Estimated by a model fitted to DFT

Q: What does surrogate HSE06 give for N on C's site next to Te on Si's site in 4H-SiC [P63mc] (remark: shallow levels aren't counted)?
A: The donor level (+1/0) below Ec is 0.25 eV.

Task: estimate the surrogate HSE06 result for a pair made of Lu substituting for Hf and a Na interstitial defect (Lu_Hf–Na_i) in monoclinic HfO2 (remark: shallow levels aren't counted).
Answer: donor level (+1/0) below Ec 5.4 eV